Values estimated by a neural network for known or invented materials

## KRb2TlGa4Br16 (R-3)
ML-r2SCAN+rVV10 results
effective hole mass: 9.1 m_e

## Cr5B3(101)/BaSrTi2O6(110) [perovskite (100)] interface
ML-r2SCAN+rVV10 results
remark: this method failed a lab check
ideal work of separation: 2.72 J/m^2

## Al2InNb9Rh2Sn4 (P-6m2)
ML-r²SCAN results
bulk elastic modulus: 155 GPa

## K2Se2Sn (P2_1/c), substitutional Br on the Se site (BrSe)
an ML model of the study of a defect (r2SCAN+rVV10, against HSE06's band edges) results
remark: further charges may be stable
ΔH_f of the defect at E_F = E_VBM + E_g/2 in its most favorable growth limit: 0.87 eV

## a-AlTaSiOx (Al:Ta:Si = 38:36:26)
ML-r²SCAN results
remark: a learned potential made the glass
energy of formation per atom: -2.99 eV per atom

## Nb2PRbSe10 (Pc), calculated at 300 K
ML-r2SCAN+rVV10 results
lattice contribution to thermal conductivity in the isotopically pure limit: 0.41 W m-1 K-1

## Sc5BiTe4 (Immm)
ML-r²SCAN results
estimated band gap E_g: 0.00 eV

## BP(110)/Fe2O3(0001)
ML-r2SCAN+rVV10 with HSE06 band edges results
E_v(BP) - E_v(Fe2O3): 1.43 eV

## Co3Sc5SiTa3Th2 (P6_3/mcm), (10-10) face
ML-r²SCAN results
vacuum work function: 3.27 eV

## Co6FeTc5 (Cmmm), (201) face
ML-r2SCAN+rVV10 results
surface energy σ: 3.09 J/m^2

## Cl3FK4 (P2/c)
ML-r2SCAN+rVV10 results
effective hole mass: 5.3 m_e

## C3Lu2N11P3 (R-3c)
ML-r²SCAN results
remark: without LO-TO splitting
highest Γ-point phonon frequency: 2196 1/cm